| Crystal | Method | Remark | Result |
|---|---|---|---|
| PbTi₀.₅Sn₀.₅O₃/PbTi₀.₂₅Hf₀.₇₅O₃ heterostructure on SrSn₀.₅Ti₀.₅O₃(001) | an ML model of a dielectric-dependent hybrid + spin-orbit coupling | this method failed a lab check | valence band offset (PbSn₀.₅Ti₀.₅O₃ relative to PbHf₀.₇₅Ti₀.₂₅O₃) -0.16 eV |
| SrSnO₃/BiGaO₃ heterostructure on BaTiO₃(001) | an ML model of a dielectric-dependent hybrid + spin-orbit coupling | this method failed a lab check | valence band offset (SrSnO₃ relative to BiGaO₃) -1.60 eV |
| La₀.₅Bi₀.₅Al₀.₂₅Sc₀.₇₅O₃/CaZrO₃ heterostructure on SrTiO₃(001) | an ML model of a dielectric-dependent hybrid + spin-orbit coupling | this method failed a lab check | valence band offset (La₀.₅Bi₀.₅Al₀.₂₅Sc₀.₇₅O₃ relative to CaZrO₃) 1.25 eV |
| Bi₀.₅La₀.₅ScO₃/Pb₀.₅Ca₀.₅ZrO₃ heterostructure on Ba₀.₅Ca₀.₅ZrO₃(001) | an ML model of a dielectric-dependent hybrid + spin-orbit coupling | this method failed a lab check | valence band offset (La₀.₅Bi₀.₅ScO₃ relative to Ca₀.₅Pb₀.₅ZrO₃) -0.27 eV |
| PbSn₀.₂₅Hf₀.₇₅O₃/PbTiO₃ heterostructure on SrSnO₃(001) | an ML model of a dielectric-dependent hybrid + spin-orbit coupling | this method failed a lab check | valence band offset (PbHf₀.₇₅Sn₀.₂₅O₃ relative to PbTiO₃) -0.32 eV |
| LaSc₀.₂₅Al₀.₇₅O₃/PbGe₀.₇₅Zr₀.₂₅O₃ heterostructure on LaAl₀.₂₅Sc₀.₇₅O₃(001) | an ML model of a dielectric-dependent hybrid + spin-orbit coupling | this method failed a lab check | valence band offset (LaAl₀.₇₅Sc₀.₂₅O₃ relative to PbZr₀.₂₅Ge₀.₇₅O₃) -0.80 eV |
| PbTi₀.₅Zr₀.₅O₃/SrTi₀.₂₅Sn₀.₇₅O₃ heterostructure on BiInO₃(001) | an ML model of a dielectric-dependent hybrid + spin-orbit coupling | this method failed a lab check | valence band offset (PbZr₀.₅Ti₀.₅O₃ relative to SrSn₀.₇₅Ti₀.₂₅O₃) 1.18 eV |
| β-Ga₁.₇₅In₀.₂₅O₃/β-Ga₀.₅Al₁.₅O₃ heterostructure on β-Al₀.₂₅In₀.₂₅Ga₁.₅O₃(001) | an ML model of a dielectric-dependent hybrid + spin-orbit coupling | this method failed a lab check | valence band offset (β-In₀.₂₅Ga₁.₇₅O₃ relative to β-Al₁.₅Ga₀.₅O₃) 0.26 eV |
| β-Al0.25Ga1.75O3/β-Al1.25In0.25Ga0.5O3 on β-Al1.5In0.5O3(−201) | an ML model of a dielectric-dependent hybrid + spin-orbit coupling | this method failed a lab check | valence band offset (β-Al₀.₂₅Ga₁.₇₅O₃ relative to β-Al₁.₂₅In₀.₂₅Ga₀.₅O₃) 0.11 eV |
| LaSc₀.₇₅Al₀.₂₅O₃/PbSn₀.₇₅Zr₀.₂₅O₃ heterostructure on PrScO₃(001) | an ML model of a dielectric-dependent hybrid + spin-orbit coupling | this method failed a lab check | valence band offset (LaAl₀.₂₅Sc₀.₇₅O₃ relative to PbZr₀.₂₅Sn₀.₇₅O₃) -0.57 eV |
| β-Ga₀.₇₅Al₁.₂₅O₃/β-Ga₁.₂₅Al₀.₇₅O₃ heterostructure on β-Ga₂O₃(001) | an ML model of a dielectric-dependent hybrid + spin-orbit coupling | this method failed a lab check | valence band offset (β-Al₁.₂₅Ga₀.₇₅O₃ relative to β-Al₀.₇₅Ga₁.₂₅O₃) -0.14 eV |
| β-AlGa₀.₅In₀.₅O₃/β-Ga₁.₅In₀.₅O₃ heterostructure on β-Al₀.₂₅Ga₁.₇₅O₃(001) | an ML model of a dielectric-dependent hybrid + spin-orbit coupling | this method failed a lab check | valence band offset (β-AlIn₀.₅Ga₀.₅O₃ relative to β-In₀.₅Ga₁.₅O₃) -0.12 eV |
| β-Ga₁.₇₅In₀.₂₅O₃/β-AlGa₀.₇₅In₀.₂₅O₃ heterostructure on β-AlGaO₃(010) | an ML model of a dielectric-dependent hybrid + spin-orbit coupling | this method failed a lab check | valence band offset (β-In₀.₂₅Ga₁.₇₅O₃ relative to β-AlIn₀.₂₅Ga₀.₇₅O₃) 0.07 eV |
| PbHfO₃/La₀.₅Bi₀.₅Lu₀.₅Gd₀.₅O₃ heterostructure on La₀.₅Y₀.₅ScO₃(001) | an ML model of a dielectric-dependent hybrid + spin-orbit coupling | this method failed a lab check | valence band offset (PbHfO₃ relative to La₀.₅Bi₀.₅Lu₀.₅Gd₀.₅O₃) -0.11 eV |
| KNb₀.₅Ta₀.₅O₃/PbTiO₃ heterostructure on PbZr₀.₅Ge₀.₅O₃(001) | an ML model of a dielectric-dependent hybrid + spin-orbit coupling | this method failed a lab check | valence band offset (KTa₀.₅Nb₀.₅O₃ relative to PbTiO₃) -0.98 eV |
| Sr₀.₅Ca₀.₅Hf₀.₂₅Sn₀.₇₅O₃/Pb₀.₅Sr₀.₅SnO₃ heterostructure on Sr₀.₅Pb₀.₅SnO₃(001) | an ML model of a dielectric-dependent hybrid + spin-orbit coupling | this method failed a lab check | valence band offset (Sr₀.₅Ca₀.₅Hf₀.₂₅Sn₀.₇₅O₃ relative to Sr₀.₅Pb₀.₅SnO₃) -1.10 eV |